Values estimated by a neural network

[ML-DFT (r2SCAN)] Al6SnAg2Mg3 in R-3m, no. 166: estimated E_gap = 0.00 eV
[ML-r2SCAN with HSE06 band edges] Nb3Au on ZnO(000-1) (remark: this method failed a lab check): n-SBH = 0.19 eV
[ML-DD-r2SCANH with spin-orbit coupling] Zn4CaTe5 in P3m1, no. 156: estimated E_gap = 2.01 eV
[ML-hybrid DFT (HSE06)] CsLi2TaSi4O12 in P21: estimated E_gap = 6.49 eV
[an ML model of a dielectric-dependent hybrid + spin-orbit coupling] BaTiO3/Ca0.5Pb0.5Sn0.5Ti0.5O3 heterostructure on a (001) YInO3 substrate (remark: this method failed a lab check): conduction band offset of Ca0.5Pb0.5Sn0.5Ti0.5O3 with respect to BaTiO3 = 0.99 eV
[ML-hybrid DFT (HSE06)] Ca2LaRuO6 in Pc: high-frequency dielectric constant = 4.64
[ML-r2SCAN+rVV10] amorphous Si0.7La0.16Sn0.14Ox (remark: a learned potential made the glass): formation energy per atom = -2.91 eV atom⁻¹
[ML-r2SCAN+rVV10] AgLaOS(001) (P4/nmm)/AgAlSe2(110) (I-42d) junction (remark: this method failed a lab check): interfacial work of separation = 0.92 J m-2
[ML-DFT (r2SCAN)] Sc3AsTe2(20-1) slab in C2/c, no. 15: E_surf = 0.52 J m-2
[ML-r2SCAN+rVV10] Ca5Ba3S8 in R-3m, no. 166: modulus of rigidity (G) = 34.4 GPa
[ML-DFT (r2SCAN)] amorphous SiO2/HfO2 interface modified by an oxide layer of 75 at.% Yb and 25 at.% Nd on a cation basis (remark: a learned potential made the glass; this method failed a lab check; the HfO2 is largely crystalline): threshold voltage shift = -0.349 V
[ML-DFT (r2SCAN)] MnOHCl(001) slab in Pnma, no. 62: E_surf = 0.24 J m-2